Surrogate-model predictions

- P-3m1 Pr2O3 (0001) covered by P6/mmm LaCu2 (0001): ML-r2SCAN+rVV10 (remark: this method failed a lab check: work of separation) interface separation energy 1.24 J m-2
- Pt (001)/ZrO2 (111) (baddeleyite structure) interface: ML-r2SCAN+rVV10 (remark: this method failed a lab check: a work of adhesion's change between two substrates) work of interfacial separation per unit area 1.34 J m-2
- Pm-3m HoRh (110) covered by P63/mmc Zr (10-10): ML-r2SCAN+rVV10 interface separation energy 3.12 J m-2
- Pmmn Cu3Al (100) covered by P-421c Pd4Se (100): ML-r2SCAN+rVV10 interface separation energy 3.6 J m-2
- Fm-3m Co (111) covered by Pbcn V2C (010): ML-r2SCAN+rVV10 interface separation energy 4.64 J m-2
- Pm-3m BaMoO3 (100) covered by P-6m2 LiPd (10-10): ML-r2SCAN+rVV10 interface separation energy 2.06 J m-2
- Fm-3m Cs2PtCl6 (110) covered by P63/mmc BaAgSb (10-10): ML-r2SCAN+rVV10 interface separation energy 0.96 J m-2
- Pm-3m Ni3Si (100) covered by P-3m1 PdTe2 (0001): ML-r2SCAN+rVV10 interface separation energy 2.76 J m-2